Throughout this document, values are a machine-learned model's estimates of what the named functional would produce, not calculations or measurements. Some random noise has been added.

For one W atom in an interstitial position paired with S at a site normally held by C at nearest-neighbour distance in 3C-SiC (remark: all defects neutral), the pairwise binding energy expected from ML-predicted HSE06 is about 0.75 eV.
Entry for interstitial F bound to a vacancy whose nearest neighbours include three B in silicon: ML-predicted HSE06 capture energy (drop in energy on adding one neutral interstitial to the neutral cluster) = 3.38 eV.
The ML-predicted r2SCAN number for the interfacial segregation energy (energy at the preferred interface site, taking the semiconductor interior as zero) of an interstitial Cr atom at the Li/Si(001) interface (remark: an idealized interface) is about -0.61 eV.
Note that the ML-predicted HSE06 neutral binding energy (referenced to the two isolated neutral defects, positive if pairing is favoured) for vanadium substituting for Mo and a single Bi atom replacing S on neighbouring sites in bulk 2H-MoS2 is 0.46 eV.
Evaluating the film-substrate work of separation (including relaxation, with the impurity remaining on the surface where it is more stable) for ζ-Fe2N-type V2C(110) covered first with an amount of H equivalent to 1.00 ML and then with Ag(001) (remark: this method has passed no lab check, and failed one on pairs that react) with ML-predicted r2SCAN+rVV10 gives 1.6 J/m².
Applied to the first-neighbour pair formed by the Ni_Si substitutional defect and a single Y atom replacing Ge in SiGe, ordered as zinc blende (the real alloy is random), ML-predicted HSE06 gives the binding energy (separated minus paired, all defects neutral) as 2.10 eV.
Applied to an interface holding N at a coverage of 0.46 ML between Rh(111) and LaAlO3(10-10) (rhombohedral perovskite structure) (remark: not checked against measurements), ML-predicted r2SCAN gives the separation energy per unit area (after relaxation, impurity kept on the side that minimizes the energy) as 0.7 J/m2.
